Neural-network predictions for possibly hypothetical materials (not calculations).

When the Mg(Ga) defect in gallium nitride (space group P63mc, #186) is calculated with ML-r²SCAN with HSE06 band edges (remark: further charges may be stable), the (0/-1) thermodynamic transition level above the valence band edge is 0.3 eV.
When the I(S) defect in titanium disulfide (space group R-3m, #166) is calculated with ML-r²SCAN+rVV10 with HSE06 band edges (remark: further charges may be stable), the (0/-1) thermodynamic transition level above the valence band edge is 0.8 eV.